A fitted model's guesses for possibly hypothetical materials (not calculations).

[ML-r2SCAN+rVV10 with HSE06 band edges] indium(III) telluride (space group I41md, tetragonal), nitrogen interstitial, Δμ at the growth limit of lowest defect ΔHf (remark: further charges may be stable): formation energy with the Fermi level at midgap = 3.30 eV